Estimated by a model fitted to DFT

[ML-r2SCAN+rVV10] P6_3/mmc Ti2AlC(0001) grown on Fm-3m thorium dioxide (111) (remark: this method failed a lab check: work of separation): ideal work of separation = 1.96 J m-2